compound & space group & method & remark & result \\
\hline
CuFeBaGeF$_{11}$ & Pm & ML-r2SCAN+U & - & highest Γ-point LO phonon wavenumber 676 cm⁻¹ \\
Ra$_3$CaC$_8$O$_{16}$ & P1 & ML-DFT (r2SCAN) & - & elastic constant C$_{33}$ 58 GPa \\
V3Fe3Ni3PdRh2 & Cmcm & ML-DFT (r2SCAN) & - & θ$_D$ 456 K \\
RhAlFeTlO$_5$ & C2 & ML-HSE06+D3 & - & estimated E$_g$^dir 2.75 eV \\
Na$_2$Ca$_6$Ge$_4$Ir$_5$Au$_3$N$_{10}$ & Pmmm & ML-DFT (r2SCAN) & probably metallic, and in good metals electrons carry most of the heat & κ$_L$,min 0.91 W/m·K \\
La$_4$SbAsSe$_2$ & P2/m & ML-r2SCAN+rVV10 & - & imaginary part of the interband dielectric function at 1.25 eV 0.71 \\
Ga$_6$Sb$_4$P$_5$N$_5$ & P2$_1$ & ML-DD-r2SCANH & - & difference between the lowest direct and fundamental band gaps (E$_{dir}$ − E$_g$) in DD-r2SCANH 0.059 eV \\
Mn-Fe-Ag compound MnFe$_3$Ag & P2$_1$/m & ML-DFT (r2SCAN) & - & v$_t$ 2.34 km/s \\